Surrogate-model predictions

surrogate HSE06 run on 4H-SiC, Ag_Si substitution paired with a vacancy on the C site (remark: shallow levels aren't counted) finished: position of the +1/0 level above the VBM = 0.75 eV
ML-HSE06 run on HfO2 [Pca21], Zr at a site normally held by Hf and a single Be atom replacing Hf side by side finished: binding energy of the pair in charge state -1 = 0.09 eV
ML-predicted HSE06 run on monoclinic ZrO2 [P21/c], Hf-on-Zr substitution directly beside one Sb atom in place of a host Zr atom finished: binding energy for Hf_Zr(0) + Sb_Zr(+1) → Hf_Zr–Sb_Zr(+1) = 0 eV
surrogate r2SCAN run on Al2O3, Fe_Al–V_Al complex, q = -4, θ-phase finished: hopping barrier for long-range diffusion = 2.42 eV